Neural-network predictions for real and hypothetical materials:

When trigonal Cs₂CdPoS [P3m1] (at a temperature of 300 K) is calculated with ML-r2SCAN+rVV10, the lattice contribution to thermal conductivity in the isotopically pure limit is 0.71 W m-1 K-1.
When Cs4ZnP2 [R-3m] (temperature: 300) is calculated with ML-r2SCAN+rVV10, the isotope-pure κ_ph at T = 300 K, averaged over directions (BTE, r2SCAN) is 0.67 W m-1 K-1.
We ran ML-r2SCAN+rVV10 on triclinic C₁₀H₉N₃ [P1̄] and found that its isotope-pure κ_ph at T = 300 K, averaged over directions (BTE, r2SCAN) is 1.94 W m-1 K-1.
We ran ML-r2SCAN+rVV10 on monoclinic Ba₂Al₂GeH₂C [P2₁] and found that its isotope-pure κ_ph at T = 300 K, averaged over directions (BTE, r2SCAN) is 4.0 W m-1 K-1.
We ran ML-r2SCAN meta-GGA on monoclinic Na₃Sc(BO₃)₂ [P2₁/c] (at a temperature of 300 K) and found that its lattice contribution to thermal conductivity in the isotopically pure limit is 1.55 W m-1 K-1.
We ran ML-r2SCAN+rVV10 on tetragonal BeAl₂Te₄ [I4̄2m] and found that its isotope-pure κ_ph at T = 300 K, averaged over directions (BTE, r2SCAN) is 12.2 W m-1 K-1.
We ran ML-r2SCAN meta-GGA on orthorhombic MgCdSeS [Pna2₁] and found that its isotope-pure κ_ph at T = 300 K, averaged over directions (BTE, r2SCAN) is 5.8 W m-1 K-1.
When ZnTmAsS [R3m] (temperature: 300) is calculated with ML-r2SCAN meta-GGA, the isotope-pure κ_ph at T = 300 K, averaged over directions (BTE, r2SCAN) is 5.6 W m-1 K-1.
When monoclinic MnScInSe₃ [P2₁/m] (at a temperature of 300 K) is calculated with ML-r2SCAN+rVV10, the lattice contribution to thermal conductivity in the isotopically pure limit is 0.77 W m-1 K-1.
We ran ML-r2SCAN meta-GGA on orthorhombic strontium metaniobate [Pbcn] and found that its isotope-pure κ_ph at T = 300 K, averaged over directions (BTE, r2SCAN) is 3.4 W m-1 K-1.
When monoclinic BaCuInP₂ [C2/m] (at a temperature of 300 K) is calculated with ML-r2SCAN meta-GGA, the lattice contribution to thermal conductivity in the isotopically pure limit is 2.53 W m-1 K-1.
When hexagonal SrAs [P6̄2m] (at a temperature of 300 K) is calculated with ML-r2SCAN+rVV10, the lattice contribution to thermal conductivity in the isotopically pure limit is 4.3 W m-1 K-1.
When tetragonal Ag₂ScInSe₄ [I4̄] (temperature: 300) is calculated with ML-r2SCAN+rVV10, the isotope-pure κ_ph at T = 300 K, averaged over directions (BTE, r2SCAN) is 0.44 W m-1 K-1.
When tetragonal Zr₂Pt₂GaBi [I4̄2d] (at a temperature of 300 K) is calculated with ML-r2SCAN meta-GGA, the lattice contribution to thermal conductivity in the isotopically pure limit is 9.0 W m-1 K-1.
When monoclinic Ba₄In₇GeAsP₇ [C2/m] (at a temperature of 300 K) is calculated with ML-r2SCAN meta-GGA, the lattice contribution to thermal conductivity in the isotopically pure limit is 1.90 W m-1 K-1.
We ran ML-r2SCAN+U on monoclinic Cd₂Fe₂Hg₂SbPSe₁₂ [C2] (at a temperature of 300 K) and found that its lattice contribution to thermal conductivity in the isotopically pure limit is 0.55 W m-1 K-1.
When C9H17NO3 [P-1] (at 300 K) is calculated with ML-r2SCAN meta-GGA, the lattice contribution to thermal conductivity in the isotopically pure limit is 1.50 W m-1 K-1.
When fangite (Tl₃AsS₄) is calculated with ML-r2SCAN+rVV10, the isotope-pure κ_ph at T = 300 K, averaged over directions (BTE, r2SCAN) is 0.33 W m-1 K-1.
We ran ML-r2SCAN meta-GGA on KLi3WO5 [C2/m] (at 300 K) and found that its lattice contribution to thermal conductivity in the isotopically pure limit is 2.73 W m-1 K-1.
We ran ML-r2SCAN+rVV10 on cubic Ba₂MgTeSe₂ [Fm3̄m] (at a temperature of 300 K) and found that its lattice contribution to thermal conductivity in the isotopically pure limit is 2.00 W m-1 K-1.
When tetragonal Be₂PbSiN₄ [I4̄] is calculated with ML-r2SCAN meta-GGA, the isotope-pure κ_ph at T = 300 K, averaged over directions (BTE, r2SCAN) is 25.9 W m-1 K-1.
We ran ML-r2SCAN meta-GGA on tetragonal dysprosium niobate [I4₁/amd] (temperature: 300) and found that its isotope-pure κ_ph at T = 300 K, averaged over directions (BTE, r2SCAN) is 6.6 W m-1 K-1.
We ran ML-r2SCAN+rVV10 on K6LaGa6Se11 [C2/m] (at 300 K) and found that its lattice contribution to thermal conductivity in the isotopically pure limit is 0.85 W m-1 K-1.
When YAg(SeO4)2 [R-3] (at 300 K) is calculated with ML-r2SCAN meta-GGA, the lattice contribution to thermal conductivity in the isotopically pure limit is 0.81 W m-1 K-1.
When CsRbS [Pnma] is calculated with ML-r2SCAN+rVV10, the isotope-pure κ_ph at T = 300 K, averaged over directions (BTE, r2SCAN) is 0.64 W m-1 K-1.
We ran ML-r2SCAN meta-GGA on hexagonal Ca₃Co(CAs)₃ [P6₃/m] (at a temperature of 300 K) and found that its lattice contribution to thermal conductivity in the isotopically pure limit is 1.77 W m-1 K-1.
When LiTiPtIn [F-43m] (temperature: 300) is calculated with ML-r2SCAN meta-GGA, the isotope-pure κ_ph at T = 300 K, averaged over directions (BTE, r2SCAN) is 7.7 W m-1 K-1.
When orthorhombic NaWO₂(AsO₄) [Pna2₁] (at a temperature of 300 K) is calculated with ML-r2SCAN meta-GGA, the lattice contribution to thermal conductivity in the isotopically pure limit is 1.85 W m-1 K-1.
When monoclinic Na₃GaSi₃S₉ [C2] (at a temperature of 300 K) is calculated with ML-r2SCAN+rVV10, the lattice contribution to thermal conductivity in the isotopically pure limit is 0.62 W m-1 K-1.
When hexagonal ZnGa₁₂O₁₉ [P6₃mc] (at a temperature of 300 K) is calculated with ML-r2SCAN meta-GGA, the lattice contribution to thermal conductivity in the isotopically pure limit is 10.5 W m-1 K-1.
When tetragonal Cd₆Sn₂GeTe₁₂ [I4̄2m] (at a temperature of 300 K) is calculated with ML-r2SCAN+rVV10, the lattice contribution to thermal conductivity in the isotopically pure limit is 1.38 W m-1 K-1.
We ran ML-r2SCAN meta-GGA on triclinic Ca₃Al₃N₅ [P1̄] (temperature: 300) and found that its isotope-pure κ_ph at T = 300 K, averaged over directions (BTE, r2SCAN) is 5.3 W m-1 K-1.